Provenance: each value below was estimated by a machine-learned model emulating the named method, and none was calculated or measured. Some random noise has been added.

Note on an interstitial Ti atom in the interfacial region of Re (hcp)/Si(111) (remark: an idealized interface): dopant segregation energy with ML-predicted r2SCAN is -1.1 eV.
Question: For interstitial N at the plane of contact between NbGe2 (CrSi2 type) and Ge(110) (remark: an idealized interface), what is the dopant segregation energy (positive if the dopant prefers the semiconductor interior to every interface site) in ML-predicted r2SCAN? Answer: -1.64 eV.
With ML-predicted r2SCAN, the segregation energy for an interface between K and Si(001) containing an extra N atom between lattice sites (remark: an idealized interface) is -1.7 eV.
For the In_Si substitutional defect at the interface of a-Al2O3 on Si3Ge(001) (remark: an idealized interface; a learned potential made the glass), ML-predicted r2SCAN gives the minimum segregation energy (interface minus semiconductor interior, at the most favourable site) as about -0.95 eV.
Density functional theory with ML-predicted r2SCAN puts the dopant segregation energy (positive if the dopant prefers the semiconductor interior to every interface site) for the LaGe (relaxed from COD 7222537)/Si(001) interface with Hf at an interstitial site (remark: an idealized interface) at -2.0 eV.
The ML-predicted r2SCAN functional places the segregation energy for a single Li interstitial placed at the V3Ge-on-Si(001) interface (remark: an idealized interface) at -0.4 eV.
We report the ML-predicted r2SCAN segregation energy (minimum dopant energy over interface sites minus its energy within the semiconductor) for an interface between W and SiGe(001) containing an interstitial S atom (remark: an idealized interface) as -1.1 eV.
For reference, the ML-predicted r2SCAN interface segregation energy (referenced to the dopant inside the semiconductor, negative if the best interface site attracts it) for one Pd atom in an interstitial position at the junction of Pd5B2 and Si(111) (remark: an idealized interface) is -1.4 eV.
According to ML-predicted r2SCAN, the interface segregation energy for the Be_Si substitutional defect at the interface that SiGe(110) forms with Li (remark: an idealized interface) equals -1.0 eV.
Estimated solute segregation energy (energy with the dopant at its preferred interface site less that with it in the semiconductor) for As on a host lattice site located at the SiGe(001)/a-Ti0.8B0.2O1.63N0.18 boundary (remark: an idealized interface; a learned potential made the glass) (ML-predicted r2SCAN): -0.85 eV.
Modelling one H atom in an interstitial position at the boundary between Si(111) and a film of Pt2Ge (remark: an idealized interface) with ML-predicted r2SCAN, one finds that the interface segregation energy is about -0.72 eV.
Question: For the Na interstitial at the interface of Si(110) with an overlayer of Pt (remark: an idealized interface), what is the dopant segregation energy (positive if the dopant prefers the semiconductor interior to every interface site) in ML-predicted r2SCAN? Answer: about -2.6 eV.
